# Machine-learning estimates for known or invented materials (not first-principles results)

With ML-r2SCAN, we obtain for PdInBi (space group F-43m) an unscreened intraband plasma energy of 6.10 eV. Calculations on CuIr3Zr2 (space group R-3m, no. 166) with ML-r2SCAN yield an unscreened intraband plasma energy of 3.71 eV. With ML-r2SCAN, we obtain for As3Ir4La2Sn (space group P-4m2, no. 115) an unscreened intraband plasma energy of 3.45 eV. Calculations on B8Cr5Cu2Mg2V8 (space group P-4, no. 81) with ML-r2SCAN yield an unscreened intraband plasma energy of 1.85 eV. Calculations on AuMg4Pd5 (space group P4/mmm, no. 123) with ML-r2SCAN yield an unscreened intraband plasma energy of 5.97 eV. Calculations on CoFeGaNi (space group F-43m, no. 216) with ML-r2SCAN yield an unscreened intraband plasma energy of 6.74 eV. Calculations on Ga4LaSc3 (space group Pmma, no. 51) with ML-r2SCAN yield an unscreened intraband plasma energy of 2.92 eV. Calculations on Ag2LaSc2 (space group P4/mbm, no. 127) with ML-r2SCAN yield an unscreened intraband plasma energy of 2.78 eV.